# Learned estimates of DFT results for materials that may not exist (not simulated directly)

| Crystal | Symmetry | Case | Method | Remark | Result |
|---|---|---|---|---|---|
| Zn3MgY | Cmcm | - | ML-r2SCAN meta-GGA | - | intrinsic resistivity at 300 K 22.6 uOhm cm |
| LaS contact to Si(001), with B segregation | - | - | ML-r2SCAN with HSE06 band edges | this method failed a lab check | n-SBH 0.59 eV |
| CsVS2O8 | P-3 | (10-10) surface, from the bulk band edges | ML-HSE06 hybrid DFT | - | IP 7.78 eV |
| ScRu contact to AlGaN2(000-1) | - | - | ML-r2SCAN with HSE06 band edges | this method failed a lab check | n-SBH 1.61 eV |
| Zn8Al7 | P2/m | (1 0 0) surface | ML-r2SCAN meta-GGA | - | surface formation energy 0.79 J m⁻² |
| Y contact to InP(001) | - | - | ML-r2SCAN meta-GGA | - | interfacial energy σ -3.67 J m⁻² |
| SrGeOS2 | P212121 | - | ML-r2SCAN meta-GGA | - | electronic contribution to the dielectric constant 3.98 |
| InAcO3 | Pm-3m | neutral actinium vacancy defect, Ac-rich growth conditions | ML-r2SCAN meta-GGA | - | E_f 12.36 eV |
| bilayer B2S2O9 | - | - | ML-r2SCAN+rVV10 | this method failed a lab check | ideal work of separation 0.239 J m⁻² |
| amorphous Si84Y12Mg4 oxynitride with 38% N | - | - | ML-HSE06 hybrid DFT | a learned potential made the glass | predicted band gap (tail states included) 4.49 eV |
| BaZn3 | Pnma | (101) surface | ML-r2SCAN meta-GGA | - | electron work function 2.27 eV |
| RhAg3Sr | I4mm | - | ML-r2SCAN meta-GGA | - | plasma energy ħω_p 3.82 eV |
| Na4OI2(001)/Ir(100) stack | - | - | ML-r2SCAN+rVV10 | this method failed a lab check | work of separation W_sep 1.04 J m⁻² |
| Hf6Mg3Zn3Os3Ru | Fm-3m | - | ML-r2SCAN meta-GGA | - | E_form -0.37 eV/atom |
| Pm-3m NiAl(110) on R-3m Sr3V2O8(01-15) | - | - | ML-r2SCAN+rVV10 with HSE06 band edges | this method failed a lab check | n-SBH 0.82 eV |
| As(01-12) contact to ML SnS | - | - | ML-r2SCAN+rVV10 with HSE06 band edges | this method failed a lab check | n-SBH 1.25 eV |
| AlAgS2 | I-42d | silver vacancy defect | ML-r2SCAN with HSE06 band edges | further charges may be stable | E(0/-) - E_VBM 0.37 eV |
| amorphous Ga–Ge–Se (9 at.% Ga, 25 at.% Ge and 66 at.% Se) | - | - | ML-HSE06 hybrid DFT | a learned potential made the glass | predicted bandgap without tail states 2.18 eV |
| Al(110) contact to ML SnS2 | - | - | ML-r2SCAN+rVV10 | - | Wad (unrelaxed) 7.56 J m⁻² |
| CdIr2S12I7Br | P-1 | - | ML-r2SCAN+rVV10 | - | isotopically pure average lattice thermal conductivity at room temperature (r2SCAN, BTE) 0.67 W m⁻¹ K⁻¹ |
| WMg3N4 | P-43m | nitrogen vacancy defect, under the most favorable growth conditions for the defect | ML-r2SCAN with HSE06 band edges | further charges may be stable | E_form (EF at midgap) 1.99 eV |
| TlB4O6 | R-3 | - | ML-r2SCAN meta-GGA | - | E_form -2.23 eV/atom |
| amorphous Si68Cu28Co4 oxide | - | - | ML-r2SCAN meta-GGA | a learned potential made the glass | DC dielectric constant 5.34 |
| Au18In14Mg21Sr3 | P4/mmm | - | ML-r2SCAN meta-GGA | - | shear elastic modulus 26.3 GPa |
| Zn9SiB2Sb12 | P21 | (1 0 -2) surface, from the bulk band edges | ML-HSE06 hybrid DFT | - | IP 4.74 eV |
| Co16P15N | Cm | - | ML-r2SCAN meta-GGA | - | plasma energy ħω_p 2.40 eV |
| CaMg2S3 | Cmc21 | - | ML-r2SCAN meta-GGA | - | static relative permittivity 7.2 |
| CaSrEuP2 | Cmc21 | - | ML-r2SCAN+rVV10 | - | predicted energy band gap 0.07 eV |
| OsAl2(001) deposited on rhombohedral Ga2O3(10-11), fit 3 | - | - | ML-r2SCAN+rVV10 with HSE06 band edges | - | Ev(film) - Ev(substrate) 3.77 eV |
| amorphous B47Al40Si13 oxynitride with 21% N | - | - | ML-r2SCAN with HSE06's shift | a learned potential made the glass; this method failed a lab check | predicted optical band gap Eg from the Tauc plot 5.64 eV |
| Tl(0001)/anti-rutile-structured Ti2N(111) | - | - | ML-r2SCAN+rVV10 | this method failed a lab check | work of separation W_sep 1.42 J m⁻² |
| Nb21S8(110)/Sc3InN(100) stack | - | - | ML-r2SCAN+rVV10 | this method failed a lab check | work of separation W_sep 3.10 J m⁻² |